A fitted model's guesses for materials that may not exist

[ML-HSE06 hybrid DFT] CaPdTeO6 in P312, missing palladium atom (remark: further charges may be stable): donor level (+/0) above Ev = 1.14 eV
[ML-r2SCAN meta-GGA] amorphous SiO2 with a crystalline Nb3MoN4 metal gate (remark: a learned potential made the glass; this method failed a lab check): metal gate effective work function = 3.76 eV
[ML-r2SCAN meta-GGA] TiV2MoO10 in P4/n (remark: without LO-TO splitting): highest Γ-point phonon frequency = 1041 cm⁻¹
[ML-r²SCAN+rVV10] single-layer Bi2Te3 in contact with Ir (111): unrelaxed interfacial cleavage energy = 1.63 J m-2
[ML-r²SCAN+rVV10] amorphous Si54Ge32B14 oxide (remark: a learned potential made the glass): ΔEf = -2.50 eV atom⁻¹
[ML-HSE06+D3] MgBiO2Br in Pnma: enthalpy of formation = -1.76 eV atom⁻¹
[ML-r²SCAN+rVV10 with HSE06 band edges] single-layer GaS in contact with PdTe2 (remark: this method failed a lab check): n-type barrier height = 1.12 eV
[ML-r2SCAN meta-GGA] Bi2O2Se in Pnnm, (100) surface, from the bulk band edges: IP = 4.84 eV
[ML-r²SCAN+rVV10] MgTaS4 bilayer (remark: this method failed a lab check): work of separation = 0.320 J m-2
[ML-r²SCAN+rVV10 with HSE06 band edges] SrHg (110)/hexagonal CdS (10-10) Schottky contact (remark: this method failed a lab check): n-type barrier height = 0.02 eV
[ML-r2SCAN meta-GGA] Sr2AsBr in R-3m, neutral missing bromine atom, Br-rich: energy of formation = 4.31 eV
[ML-r²SCAN+rVV10 with HSE06 band edges] I4/mmm WSi2(110) on I-42m Cu2ZnSiTe4(110), fit 3 (remark: this method failed a lab check): n-type barrier height = 0.49 eV